Y4PdGaO [Cmcm]
functional: ML-r2SCAN
Fermi-surface rms average of v<sub>F</sub>: 2.50 ×10⁵ m/s

Sc2RuAu3Sn4 [P-4m2]
functional: ML-r2SCAN
Fermi-surface rms average of v<sub>F</sub>: 4.40 ×10⁵ m/s

Si<sub>2</sub>Mn<sub>21</sub>C<sub>6</sub> [P1, #1]
functional: ML-r2SCAN
Fermi-surface rms average of v<sub>F</sub>: 1.03 ×10⁵ m/s

BaScSi<sub>3</sub>PtAu<sub>2</sub> [Amm2, #38]
functional: ML-r2SCAN
Fermi-surface rms average of v<sub>F</sub>: 4.99 ×10⁵ m/s

HoCaS<sub>2</sub> [P4/mmm, #123]
functional: ML-r2SCAN
Fermi-surface rms average of v<sub>F</sub>: 8.8 ×10⁵ m/s

VNi15Sb4 [P4/mmm]
functional: ML-r2SCAN
Fermi-surface rms average of v<sub>F</sub>: 2.09 ×10⁵ m/s

Au<sub>5</sub>Cu<sub>4</sub>Ba<sub>2</sub> [C2/m, #12]
functional: ML-r2SCAN
Fermi-surface rms average of v<sub>F</sub>: 6.00 ×10⁵ m/s

Al<sub>9</sub>Cu<sub>2</sub>Ca [I4<sub>1</sub>/amd, #141]
functional: ML-r2SCAN
Fermi-surface rms average of v<sub>F</sub>: 5.84 ×10⁵ m/s